# ML estimates (not simulated directly)

ML-r²SCAN predicts that Mo$_{3}$Ge on an AlP(001) substrate has an interface energy of 1.41 J/m². ML-r²SCAN gives CoSi$_{2}$ on a GaSb(110) substrate an interface energy of 1.33 J/m². ML-r²SCAN gives TiAl3 on Si(111), with segregated N an interface energy of 0.48 J/m². ML-r²SCAN predicts that Au2Ga on SiGe(001) has an interface energy of 0.45 J/m². ML-r²SCAN predicts that WN on AlP(110) has an interface energy of -1.05 J/m². ML-r²SCAN predicts that Hf$_{2}$Si on an AlN(000$\bar{1}$) substrate has an interface energy of 2.02 J/m². ML-r²SCAN predicts that Re$_{2}$P on an AlSb(110) substrate has an interface energy of 1.26 J/m². ML-r²SCAN predicts that Bi on a ZnSe(110) substrate has an interface energy of 0.59 J/m². ML-r²SCAN gives RhAs on InAlAs2(110) an interface energy of 0.66 J/m². ML-r²SCAN gives Sc on a Ge(001) substrate an interface energy of -3.28 J/m². ML-r²SCAN gives Zr$_{3}$Co on an AlN(000$\bar{1}$) substrate an interface energy of 1.37 J/m². ML-r²SCAN gives Ti$_{3}$Sb on a ZnSe(110) substrate an interface energy of -0.03 J/m².